Properties predicted by machine learning for possibly hypothetical materials:

cubic Ag1 Mg1 [Pm$\bar{3}$m], (100) face by ML-r2SCAN meta-GGA → work function φ 3.92 eV